A fitted model's guesses for known or invented materials (not simulated directly).

Q: What does ML-r²SCAN give for glassy Sr-Si-La-O (cation ratio Sr:Si:La = 64:21:15) (remark: a learned potential made the glass)?
A: The formation energy per atom is -3.16 eV per atom.

Q: What does ML-r²SCAN give for Ta2Ca2PNF8(001) surface (space group C2/c)?
A: The valence band maximum below the vacuum level is 5.59 eV.

Q: What does ML-r2SCAN with hybrid band edges give for the Si–a-Pr0.8Hf0.2O1.6 interface (remark: a learned potential made the glass; this method failed a lab check; 4f levels left out)?
A: The conduction-band offset ΔE_c (Pr0.8Hf0.2O1.6 relative to Si) is 1.74 eV.

Task: estimate the ML-HSE06 result for ordered In0.25Al0.75N(100) surface (space group Pmn21) (from the bulk band edges).
Answer: valence band maximum below the vacuum level 6.41 eV

Task: estimate the ML-r²SCAN result for FeRhP2 (space group P3m1).
Answer: estimated band gap 0.00 eV

Q: What does ML-PBEsol give for Hf3TaO6 (space group Cmm2)?
A: The shear modulus is 117 GPa.

Q: What does ML-r2SCAN with hybrid band edges give for amorphous Ti0.6Al0.4O1.31N0.33 on 4H-SiC (remark: a learned potential made the glass; this method failed a lab check)?
A: The conduction-band offset ΔE_c (Ti0.6Al0.4O1.31N0.33 relative to 4H-SiC) is -0.50 eV.

Task: estimate the ML-r2SCAN+rVV10 with HSE06 band edges result for ML Bi2Se3 supported on ZrN (100) (remark: this method failed a lab check).
Answer: n-type barrier height -0.89 eV

Task: estimate the ML-r²SCAN result for Y2CuP2O14Sb2 (space group P-1) (evaluated at temperature T = 300 K).
Answer: lattice contribution to thermal conductivity in the isotopically pure limit 3.3 W/m·K

Q: What does ML-r2SCANh give for Y15Zn16PO16N16 (space group Cm)?
A: The E_form is -1.88 eV per atom.

Q: What does ML-r2SCAN+rVV10 with HSE06 band edges give for Im-3m Na(110) on C2/c Ba2ZnO3(001) (remark: this method failed a lab check)?
A: The n-type barrier height is 0.73 eV.

Q: What does an ML model of a learned potential give for glassy Si29.8Sc7.5O46.4N16.3?
A: The mass density (ρ) is 2.71 g cm⁻³.